Estimates for ideal, clean interfaces

When P6322 Ni3N(0001) on Pnma ZrPtGe(001) is calculated with ML-r2SCAN+rVV10, the work of separation per unit area is 4 J/m². We ran ML-r2SCAN+rVV10 on Sr2GeSe4(100) with a LaCuO3(11-20) overlayer (remark: this method failed a lab check: work of separation) and found that its work of separation per unit area is 0.68 J/m². We ran ML-r2SCAN+rVV10 on WSi2(110) with a Co2FeAl(110) overlayer and found that its work of separation per unit area is 4.25 J/m². When Ti2InN(0001) with a Co2FeAl(111) overlayer is calculated with ML-r2SCAN+rVV10, the work of separation per unit area is 4.87 J/m². We ran ML-r2SCAN+rVV10 on AlB2(10-12) with a Hf2S(0001) overlayer and found that its work of separation per unit area is 3.99 J/m². We ran ML-r2SCAN+rVV10 on BeO(10-10) with a NdTe(100) overlayer (remark: this method failed a lab check: work of separation) and found that its work of separation per unit area is 0.86 J/m². We ran ML-r2SCAN+rVV10 on PtS(101) with a TiRu(100) overlayer (remark: this method failed a lab check: work of separation) and found that its work of separation per unit area is 3.82 J/m². When Ca4P2O(001) with a LiF(100) overlayer is calculated with ML-r2SCAN+rVV10, the work of separation per unit area is 0.49 J/m². We ran ML-r2SCAN+rVV10 on Pt2Si(112) with a HfTe2(0001) overlayer and found that its work of separation per unit area is 0.74 J/m². We ran ML-r2SCAN+rVV10 on CaSO4(100) with a W2C(101) overlayer (remark: this method failed a lab check: work of separation) and found that its work of separation per unit area is 1 J/m². We ran ML-r2SCAN+rVV10 on Ba5Nb4O15(0001) with a ScAl3N4(010) [wurtzite (11-20)] overlayer and found that its work of separation per unit area is 1.02 J/m². We ran ML-r2SCAN+rVV10 on R-3m NaErS2(10-14) on F-43m TiCoSb(110) and found that its work of separation per unit area is 1.02 J/m².